Estimates, from a fitted model

Columns: ML-estimated mean atomic volume [Å³]; ML-estimated bulk modulus [GPa]; ML-estimated melting temperature T_m [kelvins]; ML-estimated thermal conductivity k [W/(m K)]; ML-estimated linear thermal expansion coefficient [10⁻⁶ K⁻¹]
ReNa₃C₄Br₄O₂ is 23 12.4 631 1.13 28.2
ordered K₀.₅Li₀.₅NdS₂O₈ is 13.1 57 1117 1.76 17.2
SnSr₂O₃F₂ is 14.8 89 1845 2.47 13.7
Sn₃Zr₃Sb₄S₁₅ is 24 35.2 1129 1.33 12.5
CuKSb₃O₉ is 13.2 102 1487 3.87 9.5
CaP₃Cu₃O₁₂ is 11.4 88 1319 3.21 8.2
C₁₀Li₂₂CrN₂NaO₁₂ is 11.2 45.6 1009 3.24 19.8
CdCaSiS₄ is 23 47.2 1299 1.30 11.3
K2AlP2 is 27 26.8 1148 1.90 24.9
CuIn₂Ba₂Ge₄O₁₄ is 14.4 92 1657 2.33 6.8
C12H20IrN2O12 is 9.3 14.3 427 1.93 25.5
NaCrHgF6 is 13.6 52 934 1.34 21.9
Tl2Sr3 is 38 24.3 1019 4.67 23.9
Tl10Cd3Cl16 is 29 20.2 632 0.392 28.1
K0.9Li2.1MoO3F3 is 12.8 40.6 897 1.79 27.7
ScRbAs₂H₂O₈ is 13.8 40.9 1127 1.94 15.8
ReNiCa₂O₆ is 11.3 170 1719 2.95 10.5
Pb0.02Ba2.98MoNbO8.5 is 15.2 70 1729 1.09 12.8
CsBCl₃ is 30 10.2 504 0.67 36.1
Al₅Sr₃ is 26 45.1 1216 13.5 17.5
O₀.₇S₀.₃CF (P2₁/c, monoclinic) is 13.5 8.9 319 1.76 32.3
Ag₀.₁Rb₀.₉Sb₂F₇ is 17.6 21.1 637 0.79 25.5
Ni₃Sn₃Zn is 16.7 116 1113 35.0 14.2
Er2S2Mo3H2O17 (P21/m) is 12.7 61 1090 2.13 13.8
AlCsSe₂ is 34 15.8 1139 1.04 25.8
Na₅NCl₂ is 21 27.2 914 2.18 29.9
RuTe₁.₁₆Se₀.₈₄ is 20 130 1597 7.2 9.1
SnMn₂C₉FO₉ is 16.1 32.1 856 3.12 9.8
Li3CuRe2O9 is 10.9 69 1002 2.00 18.6
Gd2Sr4O7 is 16.5 98 2298 1.57 11.5
AuI₃ is 38 13.0 504 0.71 35.3
RuAg₈ is 16.8 108 1129 35.2 16.8